Neither calculated nor measured, every value below is a machine-learned model's estimate of what the named method would find. Some random noise has been added.

For a single Cu atom replacing W with the C adatom as its nearest neighbour in monolayer WSe2, we find the surrogate HSE neutral binding energy (referenced to the two isolated neutral defects, positive if pairing is favoured) to be about 1.6 eV.
With the surrogate r²SCAN functional, the segregation energy (energy change on moving the dopant from inside the semiconductor to its most stable interface site) for In occupying one Si site located at the Si(100)/a-Al0.6Si0.4O1.7 boundary (remark: an idealized interface; a learned potential made the glass) works out to -0.4 eV.
When interstitial Ru at the BaGe/Si(100) interface (remark: an idealized interface) is treated with surrogate r²SCAN, the segregation energy (minimum dopant energy over interface sites minus its energy within the semiconductor) is -0.7 eV.
At the surrogate r²SCAN level, the relaxed work of adhesion for Ir(001)/Ta2O5(110) with 12.3 Ti atoms per square nanometre between film and substrate (remark: not checked against measurements) is about 2.5 J/m2.
Result for an interface between a-Si0.7Ge0.3O2 and Si(100) containing Sn on a host lattice site (remark: an idealized interface; a learned potential made the glass), surrogate r²SCAN level, interfacial dopant segregation energy: -0.4 eV.
The surrogate r²SCAN result for the energy of segregation (dopant at the optimal interface site minus dopant in the semiconductor) of an interstitial Ru atom at the interface between BeAu and Si(111) (remark: an idealized interface) is about -1.8 eV.
Surrogate r2SCAN+rVV10 | an interface holding 0.62 ML of B between In(101) and baddeleyite-structured ZrO2(111) (remark: this method failed a lab check: a work of adhesion's change between two substrates) | interfacial work of separation | about 0.7 J/m2
This section concerns an interstitial O atom at the SiGe(100) face beneath a layer of Mo (remark: an idealized interface), whose best-site segregation energy in surrogate r²SCAN is -1.90 eV.
What does surrogate r²SCAN give for the interface segregation energy (lowest-energy interface site minus semiconductor bulk site) of Sb substituting for Si at an interface site in the a-Sc0.9Hf0.1O1.55/Si(100) stack (remark: an idealized interface; a learned potential made the glass)? -0.5 eV.
Applied to Os(0001) on β-gallia-structured Ga2O3(100) with O at a dose of 1.9e14 cm^-2 trapped beneath the film (remark: not checked against measurements), surrogate r²SCAN gives the work of separation after relaxation as about 0.2 J/m2.
When Na at an interstitial site next to N at an interstitial site in ordered Hf₀.₅Zr₀.₅O₂ (No. 7, alloy with ordered site occupancy) is treated with surrogate HSE, the pairing energy (neutral defects, energy cost of separating the pair) is about 3.8 eV.
Going by surrogate r²SCAN, the impurity-modified work of separation for the Pt(111)/LaInO3(001) boundary decorated with 12.3 O atoms per square nanometre (remark: not checked against measurements) should be 0.66 J/m2.
